Estimates, from a fitted model

For each compound: ML-estimated melting temperature T_m [K]; ML-estimated bulk modulus [GPa]; ML-estimated Debye temperature Θ_D [K]
K0.39Na0.61Cl = 954 22.1 277
Sc5Fe24 = 1599 131 424
CsP5 = 700 11.4 175
Sm2Bi17 = 682 43.6 113
K2CdSi5O12 = 1395 59 454
LiP2 (space group P6/mmm, no. 191) = 1025 36.8 433
CaN3 = 903 46.9 396
SrAs = 1628 45.8 252
K3Y(AsO4)2 (space group P21/m, no. 11) = 1476 49.4 351
ScV5 = 1662 125 336
CaTl2 = 964 36.9 164
Sm0.9Pr0.1S = 2270 66 266
Mn2Cl2O7 = 513 21.0 271
Ga2SeS4 = 948 25.9 253
Sc3Zn16Ag13 = 1030 95 268
lutetium(III) telluride = 1809 39.4 184
Tb4Y2Si2S13 = 1653 73 311
LaMg3P3 = 1694 59 398
Hf5Si4 = 2583 154 366
CsC2Cl7 = 370 8.4 146
Cs2Rb6MoI2O14 = 962 28.1 201
FeRuO3 = 1603 227 509
PrCo3Si3 = 1723 138 478
Cs2LaBr5 = 987 14.5 134